Estimated by a model fitted to DFT

| Formula | Method | Remark | Work of separation W$_{sep}$ [J/m2] |
|---|---|---|---|
| GaAs(100)/KNbO$_3$(100) | estimated r²SCAN+rVV10 | - | 0.73 |
| HgF$_2$(111)/SrSb$_2$O$_6$(11-20) | estimated r²SCAN+rVV10 | - | 1.82 |
| Li$_2$PdO$_2$(011)/Cs$_2$PtC$_2$(10-10) | estimated r²SCAN+rVV10 | - | 0.33 |
| Cu(110)/rhombohedral Ga$_2$O$_3$(01-12) | estimated r²SCAN+rVV10 | this method failed a lab check: work of separation | 1.45 |
| Pm-3m LaPd3(100) on Pnma LaAsTe(101) | estimated r²SCAN+rVV10 | this method failed a lab check: work of separation | 1.85 |
| CoSi$_2$(111)/SeO$_2$(100) | estimated r²SCAN+rVV10 | this method failed a lab check: work of separation | 0.86 |
| Cr(110)/BAs(110) | estimated r²SCAN+rVV10 | this method failed a lab check: work of separation | 2.95 |
| Si(111)/SrCl$_2$(110) | estimated r²SCAN+rVV10 | - | 0.7 |
| RuAl(100)/hexagonal CdS(10-10) | estimated r²SCAN+rVV10 | this method failed a lab check: work of separation | 2.28 |
| P42/mnm TiO2(100) on Fm-3m LuN(100) | estimated r²SCAN+rVV10 | - | 0.97 |
| Fd-3m LiGa(100) on Pnma YCuS2(100) | estimated r²SCAN+rVV10 | this method failed a lab check: work of separation | 0.85 |
| NiMnSb(111) on a Tl2PtCl6(111) substrate | estimated r²SCAN+rVV10 | this method failed a lab check: work of separation | 1.67 |
| TaS$_2$(0001)/GaAs(110) | estimated r²SCAN+rVV10 | this method failed a lab check: work of separation | 0.3 |
| CeO$_2$(111)/BaO(100) | estimated r²SCAN+rVV10 | - | 0.56 |
| Pna21 CdP2(100) on P63/mmc YCuO2(11-22) | estimated r²SCAN+rVV10 | - | 0.78 |
| Mg(0001)/SrMg$_2$Sb$_2$(10-11) | estimated r²SCAN+rVV10 | this method failed a lab check: work of separation | 0.57 |
| TiAl(101)/YAg(110) | estimated r²SCAN+rVV10 | - | 2.57 |
| Nb$_3$Ge(111)/FeRh(100) | estimated r²SCAN+rVV10 | - | 3.85 |
| interface between Cr(110) and MoN(0001) | estimated r²SCAN+rVV10 | this method has passed no lab check, and failed one on pairs that react | 4.58 |
| F-43m BP(110) on I-42d ZnSnSb2(110) | estimated r²SCAN+rVV10 | - | 1.07 |
| NbAs(001)/Ca$_3$PN(100) | estimated r²SCAN+rVV10 | this method failed a lab check: work of separation | 2.2 |
| YSi(001)/TlBr(110) | estimated r²SCAN+rVV10 | this method failed a lab check: work of separation | 0.94 |
| Ta$_2$GaC(0001)/Na(111) | estimated r²SCAN+rVV10 | - | 1.66 |
| HoRh(110)/Sc$_2$Te$_3$(001) | estimated r²SCAN+rVV10 | this method failed a lab check: work of separation | 1.52 |